Values estimated by a neural network for possibly hypothetical materials:

## Sr<sub>2</sub>In<sub>3</sub>IrO<sub>8</sub> [P-3m1, trigonal]
ML-DFT-r2SCAN results
heat of formation: -1.90 eV/atom

## B<sub>3</sub>LuN<sub>4</sub> [R-3m, rhombohedral]
ML-DFT-r2SCAN results
heat of formation: -1.35 eV/atom

## Ca<sub>3</sub>Sr<sub>4</sub> [R-3, rhombohedral]
ML-DFT-r2SCAN results
heat of formation: 0.02 eV/atom

## ZrV2O6 [C2/m]
ML-r²SCAN+U results
heat of formation: -2.88 eV/atom